Rough figures, taken from calculations and perturbed at random

approximate HSE06 gives a V_Ga vacancy paired with a vacant O site in β-Ga2O3 (remark: a lower state of v_Ga–v_O(+2) may be missing; v_Ga–v_O can rearrange into a lower defect; v_Ga can rearrange into a lower defect) an association energy for v_Ga(0) + v_O(+2) → v_Ga–v_O(+2) of 1.86 eV.

approximate HSE06 gives C on O's site next to N on O's site in monoclinic HfO2 (remark: a level of C_O–N_O may be missing) a binding energy (positive if they attract) (between neutral defects) of 3.14 eV.

approximate HSE06 gives the nearest-neighbour pair of C substituting for Si and a single O atom replacing C in 4H-SiC a complex binding energy with E_F at the conduction band's bottom of 2.3 eV.

approximate HSE06 gives Ti on Al's site next to Y on Al's site in α-Al2O3 a binding energy (positive if they attract) (Ti_Al(-1) + Y_Al(0) + e⁻ → Ti_Al–Y_Al(-2)) of 0.49 eV.

approximate r2SCAN gives P in interstitial configuration in charge state +5 in HfZrO4 (ordered ferroelectric) (remark: r2SCAN's barrier changed by -0.33 eV from the smaller supercell to the larger, so it may not be converged in the cell's size) a migration barrier (along [1 0 0]) of 1.72 eV.

approximate HSE06 gives the V_Al-V_N complex in wurtzite AlN a transition level above valence band (-1/-2) of 2.43 eV.

approximate HSE06 gives a complex of boron replacing a silicon atom and phosphorus replacing a silicon atom in α-quartz SiO2 (remark: the host may rearrange around B_Si–P_Si(-2)) a 0/-2 thermodynamic level (from VBM) of 6.67 eV.

approximate HSE06 gives one Ca atom in place of a host Zr atom as a nearest neighbour of C occupying one O site in monoclinic ZrO2 (remark: C_O(+6) may not be converged; the host may rearrange around Ca_Zr(0)) a binding energy (positive if they attract) (Fermi level at the host's own trapped hole's level) of 1.1 eV.

approximate HSE06 gives the nearest-neighbour pair of the Si-on-Ga substitution and Mn on the Ga sublattice in wurtzite GaN a location of ε(+2/+1) above the valence band edge of 0.35 eV.